Machine-learning estimates (not first-principles results)

Cu2HgO4 (space group C2/m, no. 12), neutral point defect V_O, O-rich | ML-r2SCANh | energy of formation: 0.9 eV
TlMoCr2 (space group P4/mmm, no. 123), neutral point defect V_Cr, Cr-rich | ML-r²SCAN | energy of formation: 0.9 eV
Sc2TiO3 (space group P-3m1), neutral Sc vacancy, Sc-rich | ML-r²SCAN | energy of formation: 1.4 eV
SrHf4Sn6O21 (space group P42/nmc, no. 137), neutral point defect V_O, O-rich | ML-r²SCAN | energy of formation: 4.6 eV
ScCuO2 (space group R-3m, no. 166), neutral point defect V_O, O-rich | ML-r²SCAN | energy of formation: 5.6 eV
Sr2Pd3Ag (space group R-3m, no. 166), neutral point defect V_Pd, Pd-rich | ML-r²SCAN | energy of formation: 1.6 eV
Al(NH3)Br3 (space group R3m, no. 160), neutral point defect V_N, N-rich | ML-r²SCAN | energy of formation: 3.6 eV
Al2CO (space group R-3m, no. 166), neutral point defect V_C, C-rich | ML-r²SCAN | energy of formation: 2.8 eV
La9MgIn2 (space group P4/mmm, no. 123), neutral point defect V_La, La-rich | ML-r²SCAN | energy of formation: 1.0 eV
ScNb3Al2O12 (space group P21, no. 4), neutral point defect V_Nb, Nb-rich | ML-r²SCAN | energy of formation: 14.9 eV
Ca6GaN5 (space group P63/mcm), neutral Ga vacancy, Ga-rich | ML-r²SCAN | energy of formation: 4.2 eV
Er14Tm3AlCd7Ni17 (space group P3m1), neutral Ni vacancy, Ni-rich | ML-r²SCAN | energy of formation: 0.3 eV
Au2Sn2Sb (space group Cc, no. 9), neutral point defect V_Sn, Sn-rich | ML-r²SCAN | energy of formation: 0.6 eV
TmAuSn (space group F-43m, no. 216), neutral point defect V_Sn, Sn-rich | ML-r²SCAN | energy of formation: 3.8 eV
Sn14CoMnO16 (space group P4/mmm, no. 123), neutral point defect V_O, O-rich | ML-r2SCAN+U | energy of formation: 3.4 eV
Ga3InP4 (space group I-42m, no. 121), neutral point defect V_In, In-rich | ML-r²SCAN | energy of formation: 4.6 eV